Machine-learning estimates, not calculations

alpha-Al2O3 (No. 167), Ga_Al–La_Al center by estimated DFT-HSE06 (remark: shallow levels aren't counted) → transition level above valence band (0/-2) 7.32 eV
monoclinic HfO2, C_O–Ni_Hf center by surrogate DFT-HSE06 → binding energy (positive if they attract) (between neutral defects) 5.72 eV
wurtzite GaN, C_Ga–Mn_i center by ML-DFT-HSE06 → binding energy (positive if they attract) (C_Ga(+1) + Mn_i(0) + e⁻ → C_Ga–Mn_i(0)) 2.05 eV
WS2 (No. 194), interstitial zirconium (Zr_i) diffusion, bulk 2H, charge state +2 by estimated DFT-r2SCAN → migration barrier 1.47 eV
wurtzite AlN, C_N–N_i center by ML-predicted DFT-HSE06 → binding energy (positive if they attract) (between neutral defects) 2.75 eV
β-Si3N4, In_Si–Ti_Si center by ML-predicted DFT-HSE06 → binding energy (positive if they attract) (between neutral defects) 0.11 eV
3C-GaP, Ag_Ga–Fe_i center by surrogate DFT-HSE06 (remark: shallow levels aren't counted) → transition level below conduction band (+1/0) 2.21 eV
InGaZnO4 (P2/m), vacancy of In next to a vacancy of In, an ordered alloy by ML-estimated DFT-HSE06 → binding energy (positive if they attract) (v_In(-3) + v_In(0) → v_In–v_In(-3)) 0.83 eV
alpha-quartz GeO2 (P3121), Be on Ge's site next to interstitial Ge by estimated DFT-HSE06 → binding energy (positive if they attract) (between neutral defects) 7.32 eV
α-SnO (No. 129), Be_Sn–Mg_Sn center by estimated DFT-HSE06 → binding energy (positive if they attract) (between neutral defects) 0.28 eV
cubic Sc2O3 (No. 206), Al_Sc–C_O center by ML-estimated DFT-HSE06 → binding energy (positive if they attract) (Al_Sc(0) + C_O(+6) → Al_Sc–C_O(+6)) 1.33 eV
YOF (R-3m), N migration by the interstitial mechanism, rhombohedral, charge +1 by ML-estimated DFT-r2SCAN → migration barrier 1.46 eV